# Machine-learning estimates for materials that may not exist (not first-principles results)

## tetragonal CaP<sub>2</sub>Rh<sub>2</sub> (space group I4/mmm, #139), Ca–Rh exchange defect, charge: 0
ML-r²SCAN results
formation energy of a close antisite pair: 3.91 eV

## PtAl (space group P63/mmc), Pt and Al on each other's sites, charge: 0
ML-r²SCAN results
formation energy of a close antisite pair: 3.22 eV

## monoclinic Mg<sub>3</sub>Mn<sub>4</sub>Ti<sub>2</sub> (space group P2/m, #10), Mg–Mn exchange defect, charge: 0
ML-r²SCAN results
formation energy of a close antisite pair: 0.27 eV

## Ni7PtSi8 (space group P-1), Ni and Pt on each other's sites, charge: 0
ML-r²SCAN results
formation energy of a close antisite pair: -0.01 eV

## Ta2NiO7 (space group C2/m), Ni and Ta on each other's sites, charge: 0
ML-r2SCAN+rVV10 results
formation energy of a close antisite pair: 1.34 eV

## Ga3FeP4 (space group P213), Fe and P on each other's sites, charge: 0
ML-r²SCAN results
formation energy of a close antisite pair: 3.08 eV

## Fe14CoSi (space group Cmmm), Fe and Si on each other's sites, charge: 0
ML-r²SCAN results
formation energy of a close antisite pair: -0.15 eV

## monoclinic CoCs<sub>2</sub>O<sub>7</sub>P<sub>2</sub> (space group P2<sub>1</sub>/c, #14), Co–Cs exchange defect, charge: 0
ML-r²SCAN results
formation energy of a close antisite pair: 2.71 eV

## orthorhombic IrMo (space group Pmma, #51), Ir–Mo exchange defect, charge: 0
ML-r²SCAN results
formation energy of a close antisite pair: 1.37 eV

## tetragonal magnesium orthotitanate (space group I4/mmm, #139), Mg–Ti exchange defect, charge: 0
ML-r²SCAN results
formation energy of a close antisite pair: 0.50 eV

## tetragonal Ag<sub>2</sub>BGaSe<sub>4</sub> (space group I-4, #82), B–Ga exchange defect, charge: 0
ML-r²SCAN results
formation energy of a close antisite pair: 0.44 eV

## hexagonal PtSiW (space group P-62m, #189), Pt–W exchange defect, charge: 0
ML-r²SCAN results
formation energy of a close antisite pair: 1.28 eV

## cubic tin monoxide (space group Fm-3m, #225), O–Sn exchange defect, charge: 0
ML-r2SCAN+rVV10 results
formation energy of a close antisite pair: 4.53 eV

## trigonal ordered CuGa<sub>0.5</sub>Al<sub>0.5</sub>O<sub>2</sub> (space group P-3m1, #164), Al–Ga exchange defect, charge: 0
ML-r²SCAN results
formation energy of a close antisite pair: -0.12 eV

## monoclinic Ga<sub>14</sub>IrMg<sub>3</sub>NiSc (space group Pm, #6), Sc–Ir exchange defect, charge: 0
ML-r²SCAN results
formation energy of a close antisite pair: 1.66 eV

## rhombohedral As<sub>4</sub>BeGa<sub>4</sub>S (space group R3m, #160), Ga–Be exchange defect, charge: 0
ML-r2SCAN+rVV10 results
formation energy of a close antisite pair: 0.14 eV

## Hf2ZrAu6 (space group P6/mmm), Hf and Zr on each other's sites, charge: 0
ML-r²SCAN results
formation energy of a close antisite pair: -0.01 eV

## Ca3Y2Cu2PtO10 (space group C2/m), Cu and Pt on each other's sites, charge: 0
ML-r²SCAN results
formation energy of a close antisite pair: 1.18 eV

## monoclinic FeMnNb<sub>4</sub>O<sub>12</sub> (space group P2<sub>1</sub>, #4), Fe–Nb exchange defect, charge: 0
ML-r2SCAN+U results
formation energy of a close antisite pair: 0.82 eV

## triclinic Al<sub>2</sub>FLaPd<sub>4</sub> (space group P1, #1), F–La exchange defect, charge: 0
ML-r²SCAN results
formation energy of a close antisite pair: 3.68 eV

## orthorhombic O<sub>12</sub>Sc<sub>2</sub>Te<sub>3</sub> (space group Pbcn, #60), Sc–Te exchange defect, charge: 0
ML-r²SCAN results
formation energy of a close antisite pair: 3.04 eV

## Y5Ir4Ag (space group P4/mmm), Ir and Ag on each other's sites, charge: 0
ML-r²SCAN results
formation energy of a close antisite pair: 0.24 eV

## monoclinic As<sub>2</sub>Au<sub>2</sub>Ni (space group P2/m, #10), Au–Ni exchange defect, charge: 0
ML-r²SCAN results
formation energy of a close antisite pair: 0.96 eV

## hexagonal yttrium oxysulfide (space group P6<sub>3</sub>/mmc, #194), O–S exchange defect, charge: 0
ML-r²SCAN results
formation energy of a close antisite pair: 3.76 eV